Estimated by a model fitted to DFT

Q: What does estimated HSE06 give for a complex of a single C interstitial and one H atom in an interstitial position at nearest-neighbour separation in monoclinic HfO2 (remark: shallow levels aren't counted)?
A: The +1/-1 level relative to the VBM is 3.12 eV.